According to ML-r2SCAN, the (001) surface of La2W2O9 (Pbcn) (from the bulk band edges) has an E_vac − E_VBM of 6.86 eV. According to ML-HSE06 + spin-orbit coupling, the InGaSb (In content 31.25%)/In0.375Al0.625As0.5Sb0.5 interface on a (001) GaSb substrate (remark: this method failed a lab check) has an Ec(second layer) - Ec(first layer) of 0.22 eV. According to ML-r2SCAN, Y3AuO6 (P2/m) has a formation energy from the elements of -3.01 eV per atom. At the ML-HSE06 + spin-orbit coupling level, Al0.75Ga0.25As0.6875Sb0.3125/In0.25Al0.75As0.875P0.125 on InP(110) (remark: this method failed a lab check) shows an Ec(second layer) - Ec(first layer) of -0.17 eV. At the ML-r²SCAN+U level, Fe7V3S7O23F20 (R3m) (remark: without LO-TO splitting) shows an ω_max(Γ) of 1231 1/cm. At the ML-r²SCAN+rVV10 with HSE06 band edges level, the monolayer HfSe2/Ta (100) interface (remark: this method failed a lab check) shows an electron injection barrier of 0.35 eV. At the ML-r²SCAN+rVV10 level, two-layer Sb2SeS2 (remark: this method failed a lab check) shows a W_sep of 0.287 J/m^2. According to ML-r2SCAN, the (013) surface plane of FeCo2Sb (Pmmn) has a vacuum work function of 4.47 eV. According to ML-r2SCAN, BaSi2O2N2 (P21/c) (temperature: 300) has a r2SCAN-BTE orientationally averaged lattice thermal conductivity at 300 K in the isotopically pure limit of 4.1 W/mK. According to ML-r²SCAN with HSE06 band edges, a Cl vacancy (V(Cl)) in ClNaO2 (R-3m) (in the growth that favours it most) (remark: further charges may be stable) has a formation energy (EF = Eg/2) of 1.28 eV. According to ML-r2SCAN, Au2RhTi2Ta (Pmmm) has a shear modulus of 61 GPa. According to ML-r2SCAN, the (001) surface of CsBiCl4 (I4/mcm) has an E_vac − E_VBM of 6.87 eV.